RbEuV4O12 [C2/c]
functional: ML-r2SCAN
hole density of states mass: 9.5 m_e

C12H6Cl2N4O5 [P-1, no. 2]
functional: ML-r2SCAN+rVV10
hole density of states mass: 7.3 m_e